Surrogate-model predictions for materials that may not exist (not simulated directly)

bilayer TiS2Cl2 by ML-r2SCAN+rVV10 (remark: this method failed a lab check) => reversible work of separation per unit interface area 0.219 J m⁻²
bilayer FeCl2 by ML-r2SCAN+rVV10 (remark: this method failed a lab check) => reversible work of separation per unit interface area 0.207 J m⁻²
bilayer Ca2CdO2Cl2 by ML-r2SCAN+rVV10 (remark: this method failed a lab check) => reversible work of separation per unit interface area 0.318 J m⁻²
bilayer TaRuS4 by ML-r2SCAN+rVV10 (remark: this method failed a lab check) => reversible work of separation per unit interface area 0.364 J m⁻²
bilayer CuC2NH2Br by ML-r2SCAN+rVV10 (remark: this method failed a lab check) => reversible work of separation per unit interface area 0.269 J m⁻²
bilayer HfSiTe4 by ML-r2SCAN+rVV10 (remark: this method failed a lab check) => reversible work of separation per unit interface area 0.336 J m⁻²
bilayer CoTe by ML-r2SCAN+rVV10 (remark: this method failed a lab check) => reversible work of separation per unit interface area 0.368 J m⁻²
bilayer ZrBr2 by ML-r2SCAN+rVV10 (remark: this method failed a lab check) => reversible work of separation per unit interface area 0.250 J m⁻²